A fitted model's guesses for materials that may not exist (not first-principles results).

crystal  theory  remark  electron barrier from the first layer into the second [eV]
NaTaO3–CaHf0.25Sn0.75O3 heterointerface, (001) orientation, at the in-plane lattice constant of Ca0.5Pb0.5Zr0.5Ge0.5O3  an ML model of a dielectric-dependent hybrid + SOC  this method failed a lab check  0.98
PbSnO3–BiScO3 heterointerface, (001) orientation, at the in-plane lattice constant of GdScO3  an ML model of a dielectric-dependent hybrid + SOC  this method failed a lab check  0.69
K0.5Na0.5Ta0.25Nb0.75O3–K0.5Ag0.5Ta0.25Sb0.75O3 heterointerface, (001) orientation, at the in-plane lattice constant of LSAT  an ML model of a dielectric-dependent hybrid + SOC  this method failed a lab check  -0.12
LaAl0.75Sc0.25O3–LaGaO3 heterointerface, (001) orientation, at the in-plane lattice constant of BiAl0.75Ga0.25O3  an ML model of a dielectric-dependent hybrid + SOC  this method failed a lab check  -0.30
β-In0.5Ga1.5O3–β-Al0.75Ga1.25O3 heterointerface, (001) orientation, at the in-plane lattice constant of β-Al0.75Ga1.25O3  an ML model of a dielectric-dependent hybrid + SOC  this method failed a lab check  1.10
La0.5Bi0.5Al0.75Sc0.25O3–AgTaO3 heterointerface, (001) orientation, at the in-plane lattice constant of KTa0.75Sb0.25O3  an ML model of a dielectric-dependent hybrid + SOC  this method failed a lab check  -0.59
KNb0.5Sb0.5O3–NaSbO3 heterointerface, (001) orientation, at the in-plane lattice constant of LSAT  an ML model of a dielectric-dependent hybrid + SOC  this method failed a lab check  -1.80
Ba0.5Ca0.5Zr0.75Hf0.25O3/PbZrO3 on KNbO3(001)  an ML model of a dielectric-dependent hybrid + SOC  this method failed a lab check  -1.24
β-Al0.75Ga1.25O3–β-AlIn0.5Ga0.5O3 heterointerface, (−201) orientation, at the in-plane lattice constant of β-AlIn0.5Ga0.5O3  an ML model of a dielectric-dependent hybrid + SOC  this method failed a lab check  -0.16
YInO3–NaTa0.25Sb0.75O3 heterointerface, (001) orientation, at the in-plane lattice constant of PrScO3  an ML model of a dielectric-dependent hybrid + SOC  this method failed a lab check  -1.87
LaGa0.25Sc0.75O3–AgTaO3 heterointerface, (001) orientation, at the in-plane lattice constant of NaSbO3  an ML model of a dielectric-dependent hybrid + SOC  this method failed a lab check  -2.60
β-Al1.25Ga0.75O3/β-Al1.5Ga0.5O3 on β-Al1.5In0.25Ga0.25O3(−201)  an ML model of a dielectric-dependent hybrid + SOC  this method failed a lab check  0.19
β-Al0.5In0.25Ga1.25O3–β-AlGaO3 heterointerface, (−201) orientation, at the in-plane lattice constant of β-Al0.75In0.25GaO3  an ML model of a dielectric-dependent hybrid + SOC  this method failed a lab check  0.53
NaTaO3–Sr0.5Pb0.5Zr0.5Ti0.5O3 heterointerface, (001) orientation, at the in-plane lattice constant of KTaO3  an ML model of a dielectric-dependent hybrid + SOC  this method failed a lab check  0.35
NaTa0.25Sb0.75O3–NaSbO3 heterointerface, (001) orientation, at the in-plane lattice constant of LaScO3  an ML model of a dielectric-dependent hybrid + SOC  this method failed a lab check  -0.87
Ba0.5Pb0.5Ti0.75Ge0.25O3–SrTiO3 heterointerface, (001) orientation, at the in-plane lattice constant of SrTiO3  an ML model of a dielectric-dependent hybrid + SOC  this method failed a lab check  0.14